Approximate values: calculated results with some random noise added.

Method: approximate r2SCAN+rVV10 with HSE06 band edges; property: valence-band offset (InSe minus In2Se3-oct); structure: In2Se3-oct on InSe (remark: this method failed a lab check: barrier for holes); value: about -0.02 eV.
For a vertical MoxW1−xTe2 (x = 0.75)/HfSe2 heterostructure of monolayers (remark: this method failed a lab check: barrier for holes), the valence-band offset (HfSe2 minus Mo0.75W0.25Te2) expected from approximate r2SCAN+rVV10 with HSE06 band edges is about -1.0 eV.
The entry for a vertical CdCl2/In2Se3-oct heterostructure of monolayers (remark: this method failed a lab check: barrier for holes) records the approximate r2SCAN+rVV10 with HSE06 band edges valence-band offset (In2Se3-oct minus CdCl2) as 2.38 eV.
Evaluating the valence-band offset (MoTeS minus GeH) for a vertical GeH/MoTeS heterostructure of monolayers (remark: unreliable, as it has next to no gap; this method failed a lab check: barrier for holes) with approximate r2SCAN+rVV10 with HSE06 band edges gives -0.94 eV.
Within the approximate r2SCAN+rVV10 with HSE06 band edges approximation, the valence-band offset (GaSe minus HfSe2) for a vertical HfSe2/GaSe heterostructure of monolayers (remark: this method failed a lab check: barrier for holes) takes the value -0.1 eV.
Applied to a vertical WSeS/PtTeSe heterostructure of monolayers (remark: this method failed a lab check: barrier for holes), approximate r2SCAN+rVV10 with HSE06 band edges gives the valence-band offset (PtTeSe minus WSeS) as about 0.4 eV.
The valence-band offset (SnS2 minus MoSSe) that approximate r2SCAN+rVV10 with HSE06 band edges assigns to MoSSe on SnS2 (remark: this method failed a lab check: barrier for holes) is about -1.67 eV.
Within approximate r2SCAN+rVV10 with HSE06 band edges, the valence-band offset (HfS3 minus ZrSeS) for a vertical ZrSeS/HfS3 heterostructure of monolayers (remark: this method failed a lab check: barrier for holes) comes to -0.4 eV.
For a vertical PdS2/MoSeTe heterostructure of monolayers (remark: this method failed a lab check: barrier for holes), we find the approximate r2SCAN+rVV10 with HSE06 band edges valence-band offset (MoSeTe minus PdS2) to be 1.21 eV.
In the approximate r2SCAN+rVV10 with HSE06 band edges description of MoSi2N4 on Bi2Te2Se (remark: this method failed a lab check: barrier for holes), the valence-band offset (Bi2Te2Se minus MoSi2N4) is about 1.0 eV.
When WTeSe on HfSe2 (remark: this method failed a lab check: barrier for holes) is treated with approximate r2SCAN+rVV10 with HSE06 band edges, the valence-band offset (HfSe2 minus WTeSe) is about -0.69 eV.
The entry for a vertical WSeS/MoxW1−xSe2 (x = 0.75) heterostructure of monolayers (remark: this method failed a lab check: barrier for holes) records the approximate r2SCAN+rVV10 with HSE06 band edges valence-band offset (Mo0.75W0.25Se2 minus WSeS) as about 0.2 eV.
Density functional theory with approximate r2SCAN+rVV10 with HSE06 band edges puts the valence-band offset (WTe2 minus BiOCl) for BiOCl on WTe2 (remark: unreliable, as it has next to no gap; this method failed a lab check: barrier for holes) at 3.2 eV.
With approximate r2SCAN+rVV10 with HSE06 band edges, the valence-band offset (SnS minus BN) for a vertical BN/SnS heterostructure of monolayers (remark: this method failed a lab check: barrier for holes) is about 1.47 eV.
The predicted valence-band offset (CdPSe3 minus MoTe2) for a vertical MoTe2/CdPSe3 heterostructure of monolayers (remark: this method failed a lab check: barrier for holes), using approximate r2SCAN+rVV10 with HSE06 band edges, is about -0.83 eV.
